Estimated by a model fitted to DFT

With ML-predicted r2SCAN+rVV10, we obtain for the Au(001)–RuO₂(110) (rutile type) interface (remark: this method has passed no lab check, and failed one on pairs that react) a work of separation of 1.35 J/m².
Calculations on Pm-3m ScPt(111) on Cmce KO(111) with ML-predicted r2SCAN+rVV10 (remark: this method failed a lab check: work of separation) yield a work of separation of 1.47 J/m².
With ML-predicted r2SCAN+rVV10, we obtain for AlGaN₂(010) [wurtzite (10-10)] with a Rb₂Te(111) overlayer a work of separation of 0.79 J/m².
With ML-predicted r2SCAN+rVV10, we obtain for NbAs(001) with a NbGa₃(112) overlayer a work of separation of 3.95 J/m².
Calculations on GaSb(110) with a Mo₃Si(110) overlayer with ML-predicted r2SCAN+rVV10 (remark: this method failed a lab check: work of separation) yield a work of separation of 3.23 J/m².
With ML-predicted r2SCAN+rVV10, we obtain for MgV₂O₆(101̄) with an YIr₂(111) overlayer (remark: this method failed a lab check: work of separation) a work of separation of 2.12 J/m².
With ML-predicted r2SCAN+rVV10, we obtain for TmIn₃(100) with a CuAu(101) overlayer a work of separation of 2.4 J/m².
With ML-predicted r2SCAN+rVV10, we obtain for KLaS₂(101̄4) with a Ru₂B₃(101̄0) overlayer (remark: this method failed a lab check: work of separation) a work of separation of 1.34 J/m².